Estimates for ideal, clean interfaces

ML-predicted r2SCAN+rVV10 run on Pm-3m MgAu(111) on Pnma PdSi(101) finished: W_sep = 2.2 J m⁻²
ML-predicted r2SCAN+rVV10 run on BaMoO₃(100)/MgAg(110) finished: W_sep = 1.43 J m⁻²
ML-predicted r2SCAN+rVV10 run on Al(111)/NbGe₂(0001) finished: W_sep = 2.87 J m⁻²
ML-predicted r2SCAN+rVV10 run on NiSi₂(110)/NiS(112̄0) finished: W_sep = 1.89 J m⁻²